Approximate values: calculated results with some random noise added.

Within the approximate HSE06 approximation, the dopant energy at the interface relative to that in bulk GaAs for magnesium sitting on gallium or indium sites where the In0.5Ga0.5P layer meets the underlying GaAs(001) (1.56×10¹⁴ per cm²) takes the value about -0.09 eV.
Using approximate HSE06 + spin-orbit coupling, we find that the VBO (InAs0.9375Sb0.0625 − In0.125Al0.875Sb) for the junction between InAsSb (6.25% Sb) and InAlSb (12.5% In) grown on Al0.9375Ga0.0625Sb(001) is about -0.25 eV.
Entry for a solid solution of technetium in nickel at a temperature of 650 K: approximate r2SCAN strongest segregation energy = -0.3 eV.
The approximate r2SCAN functional places the pairing energy (Al_In⁰ + N_O⁰ ⇌ (Al_In-N_O)⁰, positive = bound) for Al on In's site next to N on O's site in bixbyite In2O3 (Ia-3) at -0.33 eV.
We report the approximate HSE06 + spin-orbit coupling CBO (InP0.875Sb0.125 − GaP0.3125Sb0.6875) for the junction between GaPSb (68.75% Sb) and InPSb (12.5% Sb) grown on InP(001) as -0.34 eV.
At the approximate HSE06 level, the metastable (4+/3+) CTL below the CBM for the Ga–N complex (Ga_i–N_O) in monoclinic gallium oxide (remark: N_O–Ga_i(+4) may not be converged) is 3.04 eV.
Checked the approximate HSE06 pairing energy (neutral defects, positive = bound) for the vacancy–Nb complex (V_W–Nb_W) in 2H-tungsten diselenide and got 0.5 eV.
If approximate r2SCAN is used for W_i migration in tetragonal tin monoxide (P4/nmm, No. 129, q = +3, unpaired electrons: 1) (remark: r2SCAN's barrier changed by +0.41 eV from the smaller supercell to the larger, so it may not be converged in the cell's size), the resulting barrier to migration along the (0 0 1) plane is about 1.94 eV.
The approximate HSE06 prediction for the metastable (5+/4+) CTL below the CBM of the C–C complex (C_O–C_O) in HZO (Pc, No. 7, an ordered alloy) (remark: a level of C_O–C_O may be missing) is about 5.0 eV.
The short answer is that the approximate r2SCAN energy of the highest-lying transition state in which the impurity atom moves for vacancy-assisted diffusion of substitutional In on Hf sites in monoclinic hafnium oxide (P2_1/c, No. 14, q = -5) (remark: The guest and the vacancy have formal charges of one sign, so they may repel, and be kept together only by the definition) is about 1.4 eV.
Going by approximate r2SCAN, the energy barrier for migration along [1 0 0] for Na migration by the interstitial mechanism in HfZrO4 (Pc, ordered ferroelectric, charge +1) should be about 1.96 eV.
Checked the approximate r2SCAN rigid work of separation for Au3Ga on amorphous SiO2 (remark: a learned potential made the glass) and got 0.2 J m⁻².
Approximate HSE06 | the Zr–Cl complex (Zr_Al–Cl_O) in alpha-alumina | (+/0) CTL above the VBM | 6.74 eV
With exchange and correlation described by approximate r2SCAN, the 3D migration barrier for Al_i migration in bixbyite yttrium oxide (Ia-3, No. 206, q = +1) is 1.31 eV.
Within approximate r2SCAN, the average segregation energy per defect for the Ru grain boundary on (10-12) with interstitial hole 1 occupied by S comes to about -1.8 eV.
